1. amorphous Hf63Al31Y6 oxide: ML-r2SCAN with HSE06's shift (remark: a learned potential made the glass; this method failed a lab check) estimated Tauc gap 5.6 eV